Machine-learning estimates, not calculations

Calculations on interstitial K next to interstitial O in alpha-quartz SiO2 (P3221) with surrogate HSE06 hybrid DFT (remark: shallow levels aren't counted) yield an acceptor ionization energy (-/0) of 3.25 eV. Calculations on Be replacing Si next to Au replacing C in 4H-silicon carbide with ML-predicted HSE06 hybrid DFT yield an Eb for (Au_C-Be_Si)^{0} formed from Au_C^{+} + Be_Si^{-} (positive if bound) of 2.88 eV. With ML-predicted r2SCAN meta-GGA, we obtain for K migration by the vacancy mechanism in TiC (Fm-3m) (rock-salt, on C's site, paired with a vacancy of C) a migration barrier of 4.69 eV. With surrogate HSE06 hybrid DFT, we obtain for B on Ga's site next to Na on Ga's site in zinc-blende GaAs (F-43m) an Eb for (B_Ga-Na_Ga)^{0} formed from B_Ga^{0} + Na_Ga^{0} (positive if bound) of 0.36 eV. With estimated HSE06 hybrid DFT, we obtain for an interstitial Mn atom next to Sc replacing In in c-indium sesquioxide an Eb for (Sc_In-Mn_i)^{4+} formed from Sc_In^{0} + Mn_i^{4+} (positive if bound) of 0.26 eV. With ML-HSE06 hybrid DFT, we obtain for Te replacing O next to N replacing O in cubic magnesia (MgO) (Fm-3m, no. 225) an Eb for neutral pair from neutral constituents (positive if bound) of 0.65 eV. With ML-HSE06 hybrid DFT, we obtain for Si replacing Ti next to Mg replacing Ti in rutile (titania) an Eb for Fermi energy at mid-gap (positive if bound) of 0.1 eV. With ML-predicted HSE06 hybrid DFT, we obtain for Ti replacing Ge next to C replacing Ge in alpha-quartz germanium oxide (remark: shallow levels aren't counted) a (0/+) donor level above the valence band of 0.96 eV. With ML-HSE06 hybrid DFT, we obtain for an interstitial H atom next to I replacing O in orthorhombic hafnium dioxide (HfO2) (Pca21, no. 29) (remark: shallow levels aren't counted) a (2+/4+) transition level above the valence band of 0.87 eV. With ML-predicted r2SCAN meta-GGA, we obtain for Zr migration by the vacancy mechanism in GaN (P63mc) (wurtzite, on Ga's site, paired with a vacancy of Ga, charge -2) a migration barrier of 2.39 eV. With estimated HSE06 hybrid DFT, we obtain for Se migration by the vacancy mechanism in Si2N2O (Cmc21) (orthorhombic, on N's site, paired with a vacancy of N, charge +2) a migration barrier of 4.72 eV. With surrogate HSE06 hybrid DFT, we obtain for a Ga vacancy next to Li replacing Ga in β-gallia an Eb for (Li_Ga-V_Ga)^{+} formed from Li_Ga^{0} + V_Ga^{+} (positive if bound) of 1.32 eV. Calculations on an interstitial Co atom next to Si replacing Al in wurtzite aluminum nitride (P63mc, no. 186) with ML-estimated HSE06 hybrid DFT (remark: shallow levels aren't counted) yield an acceptor ionization energy (-/0) of 5.39 eV. Calculations on an interstitial Be atom next to substitutional Sb in germanium-I with ML-predicted HSE06 hybrid DFT yield an Eb for (Sb_Ge-Be_i)^{+} formed from Sb_Ge^{+} + Be_i^{0} (positive if bound) of 0.35 eV. Calculations on V_N-mediated Sc_N diffusion in rock-salt zirconium mononitride (Fm-3m, no. 225) with ML-r2SCAN meta-GGA yield a migration barrier of 4.07 eV. Calculations on an interstitial N atom next to C replacing O in monoclinic HZO (HfZrO4) (Pc, no. 7) (compositionally ordered alloy) with estimated HSE06 hybrid DFT yield an Eb for (C_O-N_i)^{0} formed from C_O^{+} + N_i^{-} (positive if bound) of 2.36 eV.